Hf2Zr6Ni2IrO20 (P-1), (1-10) surface by ML-DFT (r2SCAN) => ionization potential (IP) 5.51 eV
niobium hemicarbide (P3̄m1), neutral V_C center, C-rich by ML-DFT (r2SCAN) => defect formation enthalpy ΔHf 2.89 eV
Zn₈Cd₇HgSe₈S₉ (P6₃/m) by ML-hybrid DFT (HSE06) => predicted energy gap 1.06 eV
P2/c LuTaO4(11-1) on I-42d AgAlTe2(103) by ML-r2SCAN+rVV10 with HSE06 band edges => valence band offset of LuTaO₄ with respect to AgAlTe₂ -3.59 eV
NaNbS2 (P63/mmc) by ML-DFT (r2SCAN) => electron band mass 0.66 m₀
SrIrO3 (C2/m), neutral Sr vacancy, Sr-rich by ML-DFT (r2SCAN) => defect formation enthalpy ΔHf 6.41 eV
Cu(111) on Y2SiO5(−111) (X2 oxyorthosilicate structure) by ML-r2SCAN+rVV10 with HSE06 band edges => n-type SBH 3.05 eV
amorphous Ta45Si29La13Sr13 oxide by an ML model of a learned potential => mass density 5.59 g/cm3